Surrogate-model predictions

Task: estimate the estimated r2SCAN+rVV10 result for orthorhombic SrCaSi (100)/wolframite-type ZnWO4 (010).
Answer: interface separation energy 1.1 J/m2

Task: estimate the estimated r2SCAN+rVV10 result for rutile-type IrO2 (100)/cubic LuNiSb (110) (remark: this method failed a lab check: work of separation).
Answer: interface separation energy 3.69 J/m2

Task: estimate the estimated r2SCAN+rVV10 result for P63/mmc Tm(10-10) on P212121 BaGeO3(001) (remark: this method failed a lab check: work of separation).
Answer: interface separation energy 1.62 J/m2

Q: What does estimated r2SCAN+rVV10 give for P4/mmm FePd(001) on P-3m1 Co2AlSi2(01-11)?
A: The interface separation energy is 5.18 J/m2.

Q: What does estimated r2SCAN+rVV10 give for hexagonal Ta2GaC (0001)/GdFeO3-type SrRuO3 (010)?
A: The interface separation energy is 4.91 J/m2.

Q: What does estimated r2SCAN+rVV10 give for face-centered cubic Al (100)/CsCl-type HoRh (110)?
A: The interface separation energy is 3.01 J/m2.

Q: What does estimated r2SCAN+rVV10 give for a film of Rh (001) on Co-ended FeSi-type CoSi (111) (remark: this method has passed no lab check, and failed one on pairs that react)?
A: The work of interfacial separation per unit area is 4.6 J/m2.

Task: estimate the estimated r2SCAN+rVV10 result for hexagonal Sc5Ge3 (10-10)/hexagonal Cd (0001).
Answer: interface separation energy 2.04 J/m2

Task: estimate the estimated r2SCAN+rVV10 result for tetragonal BaWO4 (101)/orthorhombic P (010).
Answer: interface separation energy 0.28 J/m2

Task: estimate the estimated r2SCAN+rVV10 result for ζ-Fe2N-type W2C (010)/orthorhombic Nb5B6 (010).
Answer: interface separation energy 5.1 J/m2

Task: estimate the estimated r2SCAN+rVV10 result for orthorhombic Ag5SbS4 (110)/rhombohedral KNdS2 (0001).
Answer: interface separation energy 0.49 J/m2

Task: estimate the estimated r2SCAN+rVV10 result for P63/mmc Zr3Al3C5(0001) on Fm-3m DyH2(111).
Answer: interface separation energy 1.76 J/m2

Task: estimate the estimated r2SCAN+rVV10 result for hexagonal YB2 (10-11)/cubic NiAl (110).
Answer: interface separation energy 2.55 J/m2

Q: What does estimated r2SCAN+rVV10 give for a film of Al (001) on rock salt-type TaC (001) (remark: this method has passed no lab check, and failed one on pairs that react)?
A: The work of interfacial separation per unit area is 1.73 J/m2.

Q: What does estimated r2SCAN+rVV10 give for tetragonal MoSi2 (101)/tetragonal Mo2B (101)?
A: The interface separation energy is 4.21 J/m2.

Q: What does estimated r2SCAN+rVV10 give for orthorhombic CaAg (010)/hexagonal MnTe (10-12) (remark: this method failed a lab check: work of separation)?
A: The interface separation energy is 1.32 J/m2.

Task: estimate the estimated r2SCAN+rVV10 result for cubic AlP (111)A/rhombohedral YOF (0001).
Answer: interface separation energy 1.08 J/m2

Q: What does estimated r2SCAN+rVV10 give for P6/mmm VB2(10-11) on Pnma MoO3(100) (remark: this method failed a lab check: work of separation)?
A: The interface separation energy is 1.13 J/m2.

Q: What does estimated r2SCAN+rVV10 give for Fm-3m YSe(100) on R-3m PtCoO2(0001)?
A: The interface separation energy is 4.46 J/m2.

Q: What does estimated r2SCAN+rVV10 give for orthorhombic Ir3Si4 (100)/tetragonal La2O2Te (101) (remark: this method failed a lab check: work of separation)?
A: The interface separation energy is 1.03 J/m2.

Q: What does estimated r2SCAN+rVV10 give for Fm-3m Ca(110) on Fm-3m KH(110) (remark: this method failed a lab check: work of separation)?
A: The interface separation energy is 0.77 J/m2.

Q: What does estimated r2SCAN+rVV10 give for Pm-3n V3Si(100) on Pnma IrSi(101)?
A: The interface separation energy is 4.5 J/m2.

Q: What does estimated r2SCAN+rVV10 give for hexagonal YCuO2 (10-10)/tetragonal Bi2O2Te (101)?
A: The interface separation energy is 0.63 J/m2.

Q: What does estimated r2SCAN+rVV10 give for tetragonal V8N (110)/rhombohedral Sr2NBr (10-14) (remark: this method failed a lab check: work of separation)?
A: The interface separation energy is 1.75 J/m2.